# Approximate values from a learned model for possibly hypothetical materials (not first-principles results)

When ordered AgInTe0.5S1.5 (space group C2) is calculated with ML-r²SCAN+rVV10 and r²SCAN, the elastic constant C13 is 44 GPa.
We ran ML-r2SCAN on Sc2CaN3 (space group P6_3/mmc) and found that its Young's modulus E is 195 GPa.
When CsThBS4 (space group P21/m) is calculated with ML-r²SCAN+rVV10 shifted to the HSE06 gap, the birefringence value (Δn) at λ = 589 nm is 0.135.
We ran ML-HSE06 + spin-orbit coupling on the Ga0.75Al0.25Sb/CdSe heterojunction (substrate: GaSb(001)) and found that its predicted Eg(Al0.25Ga0.75Sb) is 0.91 eV.